Surrogate-model predictions

Compound  Method  Remark  Separation work [J/m^2]
I4/mmm ZrAl3(001) on P63/mmc NiSb(10-11)  estimated r2SCAN+rVV10  -  3.3
Sr(0001)/PdP2O6(210)  estimated r2SCAN+rVV10  this method failed a lab check: work of separation  3.3
TaNi2(110)/ScAs(100)  estimated r2SCAN+rVV10  -  2.7
KNdTe2(10-14)/GaBO3(10-11)  estimated r2SCAN+rVV10  -  1.1
W2B(211)/WC(10-10)  estimated r2SCAN+rVV10  -  5.4
ScGe(111)/HoHg(111)  estimated r2SCAN+rVV10  -  2
FePd(001)/YRh2(100)  estimated r2SCAN+rVV10  -  4.2
R-3m CuRhO2(10-14) on Ibam Ba2ZnBi2(011)  estimated r2SCAN+rVV10  -  2.3
TiSe2(0001)/Rb2ZnCl4(001)  estimated r2SCAN+rVV10  this method failed a lab check: work of separation  0.2
ZrPtGe(001)/Pt2Si3(0001)  estimated r2SCAN+rVV10  -  3.3
LaMg(111)/ZrRu(100)  estimated r2SCAN+rVV10  -  3.8
CaAg(111)/BaGeO3(001)  estimated r2SCAN+rVV10  this method failed a lab check: work of separation  1